ML estimates for real and hypothetical materials (not calculations).

Compound, Functional, Remark, Valence band lineup (first layer measured from the second layer) [eV]
InₓAl₁₋ₓAs (x = 0.3125)/GaAs heterojunction (substrate: AlAs₀.₉₃₇₅P₀.₀₆₂₅(001)), ML-HSE06 + spin-orbit coupling, this method failed a lab check, -0.25
Al₀.₃₁₂₅Ga₀.₆₈₇₅As₀.₅₆₂₅P₀.₄₃₇₅/InₓAl₁₋ₓP (x = 0.25) heterojunction (substrate: InP(001)), ML-HSE06 + spin-orbit coupling, this method failed a lab check, 0.48